Surrogate-model predictions

[estimated HSE06] CuAu-I ordered InGaAs2 (space group P-4m2), interstitial C atom adjacent to substitutional Cd on the In site, an ordered alloy: binding energy with the Fermi level at the conduction band's bottom = 0.28 eV
[ML-HSE06] rutile TiO2, one Ca atom in place of a host Ti atom with Hf on the Ti sublattice as its nearest neighbour (remark: shallow levels aren't counted): 0/-2 ionization level above the VBM = 0.55 eV
[ML-HSE06] 4H-SiC, nearest-neighbour pair of the B-on-C substitution and Hf substituting for C (remark: shallow levels aren't counted): +1/0 ionization level above the VBM = 1.25 eV
[ML-HSE06] cubic BN, O at an interstitial site next to substitutional Li on the B site: binding energy for E_F pinned at mid-gap = 0.8 eV
[ML-predicted HSE06] MoS2 (space group P63/mmc), interstitially diffusing H carrying total charge +1, bulk 2H: diffusion barrier = 0.56 eV
[ML-HSE06] diamond (C), Sn atom occupying a C site next to a Mn_i interstitial: binding energy (positive if they attract) (between neutral defects) = 0.88 eV
[ML-predicted HSE06] α-quartz SiO2, F substituting for O in the first coordination shell of substitutional Nb on the Si site (remark: shallow levels aren't counted): transition level above valence band (+2/+1) = 3.14 eV
[ML-predicted HSE06] hexagonal La2O3 (space group P-3m1), Ba on La's site next to interstitial Co (remark: shallow levels aren't counted): -1/-2 level relative to the VBM = 4.84 eV
[surrogate HSE06] argutite (GeO2), one La atom in place of a host Ge atom adjacent to C occupying one O site: binding energy of the complex formed via C_O(+2) + La_Ge(-1) → C_O–La_Ge(+1) = 2.16 eV
[ML-HSE06] HfZrO4 (space group Pc), nearest-neighbor pair of yttrium replacing a hafnium atom and a Fe_Hf substitution, an ordered alloy: complex binding energy with E_F at mid-gap = -0.09 eV
[estimated HSE06] Si2N2O (space group Cmc21), nearest-neighbor pair of Ge at a Si site and substitutional Be on the Si sublattice: binding energy of the -1 complex = 0.17 eV
[estimated HSE06] monoclinic ZrO2, Ba on the Zr sublattice in the first coordination shell of Be on the Zr sublattice: energy released by the reaction Ba_Zr(-2) + Be_Zr(-2) → Ba_Zr–Be_Zr(-4) = 0.28 eV
[ML-predicted HSE06] SiGe, ordered as zinc blende (the real alloy is random), In_Ge-V_Si complex: complex binding energy for total charge -1 = 1.06 eV
[surrogate HSE06] α-Al2O3 (space group R-3c), complex of As replacing an O atom and Sc at an Al site (remark: shallow levels aren't counted): (+5/+4) level measured from the valence band maximum = 0.52 eV
[ML-HSE06] wurtzite ZnO (space group P63mc), C_Zn substitutional defect paired with Ga substituting for Zn at nearest-neighbour distance: neutral binding energy = 0.28 eV
[ML-HSE06] monoclinic Ga2O3, single As atom replacing Ga with Be at an interstitial site as its nearest neighbour: energy lowering upon pairing, As_Ga(0) + Be_i(+2) → As_Ga–Be_i(+2) = 0.45 eV
[ML-HSE06] cassiterite (SnO2), complex of Na on the Sn site and a Nb atom occupying a Sn site (remark: shallow levels aren't counted): E_C − ε(+1/0) = 2.47 eV
[ML-estimated HSE06] 2H-WS2 (space group P63/mmc), single F atom replacing S and substitutional C on the S site side by side: binding energy evaluated at mid-gap = 0.94 eV
[estimated HSE06] wurtzite AlN, C_N-Sb_Al pair: binding energy of the pair in charge state -1 = 0.81 eV
[estimated r2SCAN] germanium, Nb in interstitial configuration [0]: migration barrier = 1.48 eV
[ML-predicted HSE06] beta-Si3N4, Mn occupying one Si site and substitutional C on the N site side by side: binding energy with the Fermi level at the conduction band's bottom = -1.71 eV
[ML-HSE06] zinc-blende BAs, Y replacing a B atom beside Ca replacing a B atom (remark: shallow levels aren't counted): ε(+1/0) − E_V = 0.44 eV
[estimated r2SCAN] GaN (space group P63mc), Zr_Ga–V_Ga pair [-2], wurtzite: migration energy = 2.38 eV
[surrogate HSE06] zinc-blende GaSb (space group F-43m), Be atom at an interstitial site beside a Mg atom occupying a Ga site: complex binding energy, Mg_Ga(-1) + Be_i(+2) → Mg_Ga–Be_i(+1) = 0.69 eV
[ML-predicted HSE06] bixbyite Y2O3, C atom at an interstitial site beside Zn replacing an Y atom: complex binding energy with E_F at mid-gap = 2.03 eV
[estimated HSE06] cuprite Cu2O, nearest-neighbour configuration of substitutional B on the Cu site and the H_i defect: binding energy (positive if they attract) (B_Cu(+1) + H_i(0) → B_Cu–H_i(+1)) = 1.35 eV
[ML-HSE06] rock-salt magnesium monoxide, interstitial vanadium adjacent to a Sb-for-Mg substitution: binding energy (positive if they attract) (Sb_Mg(+3) + vanadium_i(+3) → Sb_Mg–vanadium_i(+6)) = -2.95 eV
[ML-estimated DFT-r2SCAN] Si (space group Fd-3m), vanadium migration by the vacancy mechanism, diamond-cubic, on Si's site, paired with a vacancy of Si, charge 0: migration barrier = 1.63 eV
[ML-predicted HSE06] InGaZnO4 (space group P2/m), Sc_Zn-Si_In pair, an ordered alloy: binding energy evaluated at mid-gap = -0.11 eV
[ML-HSE06] HfO2 (space group Pca21), F substituting for O immediately neighbouring the La-on-Hf substitution: reaction energy gain for F_O(+1) + La_Hf(-1) → F_O–La_Hf(0) = 0.44 eV
[ML-estimated HSE06] zinc-blende InP, Be replacing an In atom next to Ga in place of one P atom (remark: shallow levels aren't counted): thermodynamic -1/-2 level above the valence band = 1.29 eV
[ML-predicted HSE06] HfSiO4 (space group I41/amd), complex of barium on the silicon site and a magnesium atom occupying a hafnium site: binding energy (positive if they attract) (between neutral defects) = 2.61 eV